According to ML-r2SCAN, Ba4ZnIn3 (P4/mmm) has a root-mean-square Fermi velocity of 5.6 ×10⁵ m/s.
According to ML-r2SCAN, Ag2P2O7 (C2/c) has a C33 of 97 GPa.